Surrogate-model predictions

GaAs (F-43m), migration of interstitial Si, zinc-blende, charge -2 | ML-HSE06 | migration energy 1 eV
MgO (Fm-3m), vacancy-mediated tellurium diffusion, rock-salt, on O's site, paired with a vacancy of O, charge 0 | estimated HSE06 | migration energy 4.98 eV
Al2O3, interstitially diffusing Mo [+3], θ-phase | estimated HSE06 | migration energy 1.65 eV
zinc-blende ZnS, interstitial Ta atom with charge +2 | ML-estimated HSE06 | migration barrier 1.3 eV
HfO2 (P21/c), Re on Hf moving with a neighbouring V_Hf in the -1 charge state, monoclinic | ML-predicted r2SCAN | hopping barrier for long-range diffusion 3.46 eV
Sc2O3, vacancy-assisted Fe on Sc sites (with V_Sc) carrying total charge -3, bixbyite | ML-estimated HSE06 | kinetic barrier to long-range diffusion 2.28 eV
Cu2O (Pn-3m), interstitial Ag atoms, q = +1, cuprite | surrogate HSE06 | energy barrier for diffusion (excluding formation) 0.17 eV
cubic BN, substitutional K on the B sublattice diffusing with a B vacancy, q = -5 | estimated r2SCAN | kinetic barrier to long-range diffusion 3.42 eV
Al (Fm-3m), Sr migration by the vacancy mechanism, fcc, on Al's site, paired with a vacancy of Al | ML-estimated r2SCAN | migration barrier 1.36 eV
Ga2O3, interstitially diffusing W [+4], β-phase | surrogate HSE06 | activation energy for migration 1.56 eV
germanium, Ta_Ge–V_Ge complex in the +2 charge state | surrogate r2SCAN | kinetic barrier to long-range diffusion 1.5 eV
C (Fd-3m), W migration by the vacancy mechanism, diamond-cubic, on C's site, paired with a vacancy of C, charge -2 | surrogate r2SCAN | migration enthalpy 7.8 eV